Values estimated by a neural network for possibly hypothetical materials (not first-principles results)

Within ML-r2SCAN+U, TiCrAs2O8 (space group C2/m) is found to have a vib. free energy (600 K) of -21 meV per atom.
Within ML-r²SCAN, Nb2SrO6 (space group C2/c) is found to have a C13 of 83 GPa.